ML estimates for real and hypothetical materials:

Calculations on a pair of Th_Cs and Cs_Th antisite defects in monoclinic B1 Cs1 S4 Th1 [P21/m] (charge: 0) with ML-r²SCAN yield a total energy change on exchanging the positions of two nearby atoms of 3.5 eV.
Calculations on a pair of Ba_Ge and Ge_Ba antisite defects in monoclinic Al2 Ba10 Ge4 N15 Sc1 [C2/m] (charge: 0) with ML-r²SCAN yield a total energy change on exchanging the positions of two nearby atoms of 4.4 eV.
Calculations on a pair of Sc_N and N_Sc antisite defects in hexagonal ordered Sc1.5Ga0.5N [P63/mmc] (charge: 0) with ML-r²SCAN yield a total energy change on exchanging the positions of two nearby atoms of 9.0 eV.
With ML-r²SCAN, we obtain for a pair of Ga_Al and Al_Ga antisite defects in cubic ordered Al0.75Ga1.25O3 [Ia-3d] (charge: 0) a total energy change on exchanging the positions of two nearby atoms of 0.2 eV.
With ML-r²SCAN, we obtain for the Nd–Ru exchange defect in neodymium ruthenate [Fd3̄m, no. 227] (charge: 0) a total energy change on exchanging the positions of two nearby atoms of 3.2 eV.
Calculations on P and Sb on each other's sites in La4Sb3P [P-43m] (charge: 0) with ML-r2SCAN+rVV10 yield a total energy change on exchanging the positions of two nearby atoms of -0.1 eV.
With ML-r²SCAN, we obtain for a pair of Ag_Mg and Mg_Ag antisite defects in cubic Ag3 Mg1 [Pm-3m] (charge: 0) a total energy change on exchanging the positions of two nearby atoms of 0.3 eV.
With ML-r2SCAN+rVV10, we obtain for a pair of Rb_Pb and Pb_Rb antisite defects in rhombohedral Br6 Pb1 Rb4 [R-3c] (charge: 0) a total energy change on exchanging the positions of two nearby atoms of 0.7 eV.
With ML-r²SCAN, we obtain for a pair of Al_Y and Y_Al antisite defects in monoclinic Al3 O6 Y1 [C2/c] (charge: 0) a total energy change on exchanging the positions of two nearby atoms of 2.7 eV.
Calculations on a pair of Mg_Zn and Zn_Mg antisite defects in orthorhombic ordered Mg0.5Zn0.5S [Pmn21] (charge: 0) with ML-r2SCAN+rVV10 yield a total energy change on exchanging the positions of two nearby atoms of 0.0 eV.
With ML-r2SCAN+U, we obtain for Ni and V on each other's sites in Ni2V2O7 [P21/c] (charge: 0) a total energy change on exchanging the positions of two nearby atoms of 2.9 eV.
With ML-r²SCAN, we obtain for Ca and Pd on each other's sites in CaPdF4 [I4/mcm] (charge: 0) a total energy change on exchanging the positions of two nearby atoms of 2.0 eV.
Calculations on a pair of Ir_Pb and Pb_Ir antisite defects in monoclinic Ir4 Pb1 S8 [C2] (charge: 0) with ML-r2SCAN+rVV10 yield a total energy change on exchanging the positions of two nearby atoms of 3.5 eV.
With ML-r²SCAN, we obtain for a pair of Nb_Pt and Pt_Nb antisite defects in orthorhombic Nb1 Pt1 Sb1 [Pnma] (charge: 0) a total energy change on exchanging the positions of two nearby atoms of 1.8 eV.
With ML-r2SCAN+rVV10, we obtain for a pair of Pb_Mo and Mo_Pb antisite defects in monoclinic Ba2 Mo1 O7 Pb2 [P21/c] (charge: 0) a total energy change on exchanging the positions of two nearby atoms of 2.7 eV.
With ML-r²SCAN, we obtain for a pair of Cu_Si and Si_Cu antisite defects in trigonal Cu1 La1 Si1 [P3] (charge: 0) a total energy change on exchanging the positions of two nearby atoms of 0.8 eV.
With ML-r²SCAN, we obtain for a pair of Ir_Te and Te_Ir antisite defects in triclinic Ir2 Te5 [P1] (charge: 0) a total energy change on exchanging the positions of two nearby atoms of 3.9 eV.
With ML-r²SCAN, we obtain for Pt and Ba on each other's sites in Ba2PtSn3 [C2221] (charge: 0) a total energy change on exchanging the positions of two nearby atoms of 3.5 eV.
Calculations on a pair of Pd_Pb and Pb_Pd antisite defects in hexagonal Dy1 Pb1 Pd1 [P63mc] (charge: 0) with ML-r²SCAN yield a total energy change on exchanging the positions of two nearby atoms of 1.6 eV.
With ML-r²SCAN, we obtain for a pair of Ni_Nb and Nb_Ni antisite defects in tetragonal Nb3 Ni2 [P4/mbm] (charge: 0) a total energy change on exchanging the positions of two nearby atoms of 1.8 eV.
With ML-r²SCAN, we obtain for a pair of Cu_Ga and Ga_Cu antisite defects in tetragonal Ba2 Cu1 Ga3 Sn4 [P-4m2] (charge: 0) a total energy change on exchanging the positions of two nearby atoms of 0.0 eV.
Calculations on a pair of Zn_Se and Se_Zn antisite defects in trigonal Be1 Se2 Zn1 [P3m1] (charge: 0) with ML-r²SCAN yield a total energy change on exchanging the positions of two nearby atoms of 6.3 eV.
With ML-r2SCAN+U, we obtain for the Ta–V exchange defect in tetragonal N4 Ta1 V1 [I41md] (charge: 0) a total energy change on exchanging the positions of two nearby atoms of -0.2 eV.
With ML-r²SCAN, we obtain for a pair of Hf_Ti and Ti_Hf antisite defects in hexagonal Al1 C2 Hf2 Ti1 [P63/mmc] (charge: 0) a total energy change on exchanging the positions of two nearby atoms of 0.2 eV.